Estimated by a model fitted to DFT

We ran surrogate r²SCAN+rVV10 on Pm-3m NdCd(110) on P21/c MoO2(10-1) and found that its work of separation per unit area is 2.53 J/m².